SmSF(001) deposited on Ga7Te10(01-12) was studied in ML-r2SCAN+rVV10 with HSE06 band edges (remark: 4f levels left out), where its valence offset (film less substrate) equals -1.85 eV.